Cs₂WO₃(TeO₃) in No. 198, (1 1 0) surface plane / ML-DFT (r2SCAN) / valence band maximum below the vacuum level: 5.62 eV
SrZn26O27 in F-43m, (111) surface / ML-DFT (r2SCAN) / valence band maximum below the vacuum level: 5.42 eV
CaFeSi4O10 in P4/ncc, (001) surface / ML-r2SCAN+U / valence band maximum below the vacuum level: 4.06 eV
(1 0 1)-oriented Cu₂MgIn₂Se₅ surface in No. 20 / ML-DFT (r2SCAN) / valence band maximum below the vacuum level: 5.19 eV